Estimates, from a fitted model

For SrAl$_4$GeH$_{10}$: ML-estimated band gap ≈ 2.96 electronvolts
IIRC the ML-estimated bulk modulus K of HfZn12 is around 84 GPa.
Example 2.3. NiSnO2 has an ML-estimated bulk modulus K of 59 GPa.
At ambient conditions the ML-estimated band gap of RbZnAsS$_4$ is 2.81 eV.
Example 2.3. Ba$_2$Gd$_{0.04}$Tb$_{0.96}$NbCe$_{0.018}$O$_{6.036}$ has an ML-estimated zero-frequency dielectric constant of 36.
Co$_2$TiIn features an ML-estimated energy of formation of -0.33 eV/atom.
In PdTe$_{0.3}$Bi$_{0.7}$ the ML-estimated C12 is 59 gigapascals at room temperature.
Importantly, the ML-estimated highest optical phonon frequency of Dy$_2$MgOsO$_6$ is 680 cm-1.